Wherever a method is named below, the value is a machine-learned estimate of what it would give, not a calculation or measurement. Some random noise has been added.

In this work, the segregation energy (negative when the best interface site is more stable than a site inside the semiconductor) for Zn on the Si sublattice at the interface of Cu on Si(111) (remark: an idealized interface) at the ML-r2SCAN level is -1.9 eV.
In the ML-r2SCAN description of P at a site normally held by Si where La (fcc) meets Si(110) (remark: an idealized interface), the segregation energy (negative when the best interface site is more stable than a site inside the semiconductor) is -1.7 eV.
For the Zr interstitial at the interface between HfGe2 (C49) and Si(001) (remark: an idealized interface), the ML-r2SCAN segregation energy (negative when the best interface site is more stable than a site inside the semiconductor) is -1.9 eV.
The ML-r2SCAN data give the interface segregation energy for the Pt_i defect located at the Ge(111)/La boundary (remark: an idealized interface) as about -3.6 eV.
Going by ML-r2SCAN, the bulk-to-interface transfer energy (dopant energy at the best interface site minus that in the semiconductor) for a substitutional As atom where Ni5Ga3 meets Si(111) (remark: an idealized interface) should be about -0.4 eV.
The table lists the ML-r2SCAN segregation energy (minimum dopant energy over interface sites minus its energy within the semiconductor) for the Mn interstitial placed at the CaSi-on-Ge(001) interface (remark: an idealized interface) as -2.54 eV.
Within ML-r2SCAN, the bulk-to-interface segregation energy for one Ti atom in an interstitial position at the plane of contact between TaNi2 and SiGe(001) (remark: an idealized interface) comes to -2.9 eV.
When the La3In (relaxed from COD 1538828)/Si(001) heterointerface hosting Bi occupying one Si site (remark: an idealized interface) is treated with ML-r2SCAN, the segregation energy (dopant energy at the best interface site minus that inside the semiconductor) is about -2.0 eV.
System: an extra Ni atom between lattice sites at the interface that Si(001) forms with Y2Au (remark: an idealized interface); functional: ML-r2SCAN; dopant segregation energy (positive if the dopant prefers the semiconductor interior to every interface site): -1.49 eV.
Based on ML-r2SCAN, the best-site segregation energy for the As-on-Si substitution at the buried interface of EuSi2-covered Si(110) (remark: an idealized interface) is estimated at -1.42 eV.
For the segregation energy (final minus initial energy as the dopant leaves the semiconductor interior for the best interface site) for the Te_Si substitutional defect at the interface of SiGe(110) with an overlayer of C49-TiSi2 (remark: an idealized interface), the ML-r2SCAN value is -2.06 eV.
As for one Ru atom in an interstitial position located at the Si(111)/Ru (hcp) boundary (remark: an idealized interface), the segregation energy with ML-r2SCAN comes out at -2.2 eV.
ML-r2SCAN best-site segregation energy (interface minus semiconductor interior) for Sb on a host lattice site at the Al/SiGe(001) interface (remark: an idealized interface): -0.69 eV.
This section concerns the Na interstitial at the Ge(111) face beneath a layer of ZrSi2 (remark: an idealized interface), whose segregation energy (dopant energy at the best interface site minus that inside the semiconductor) in ML-r2SCAN is -0.6 eV.
